Output of a DFT surrogate (not calculations).

ML-DFT-r2SCAN predicts that Sr2MnCd2As2O2 (space group Fm-3m) has a longitudinal wave velocity of 4.6 km s⁻¹.

ML-DFT-r2SCAN gives the Nb-Au compound NbAu4 (space group I4/m) a longitudinal wave velocity of 3.7 km s⁻¹.

ML-DFT-r2SCAN gives ScV7 (space group Fmmm) a longitudinal wave velocity of 5.5 km s⁻¹.

ML-r2SCAN+rVV10 gives KCdPO4 (space group Cmcm) a longitudinal wave velocity of 5.4 km s⁻¹.

ML-DFT-r2SCAN predicts that Cs12TaP3O16 (space group P-1) has a longitudinal wave velocity of 3.0 km s⁻¹.

ML-DFT-r2SCAN predicts that the vanadium aluminum iridium silicide VAlIrSi (space group F-43m) has a longitudinal wave velocity of 5.8 km s⁻¹.

ML-r2SCAN+U predicts that BiYTeO6 (space group P21/c) has a longitudinal wave velocity of 5.3 km s⁻¹.

ML-DFT-r2SCAN predicts that O3Co2Al (space group P4/mmm) has a longitudinal wave velocity of 7.5 km s⁻¹.